Surrogate-model predictions for known or invented materials

When Cs2Ho3TlTe6 in P1 is calculated with ML-r2SCAN+rVV10 (remark: without LO-TO splitting), the top zone-centre optical mode is 152 cm-1.
We ran ML-r2SCAN+rVV10 on BaCuSnSb2 in Cmc21 (remark: without LO-TO splitting) and found that its top zone-centre optical mode is 177 cm-1.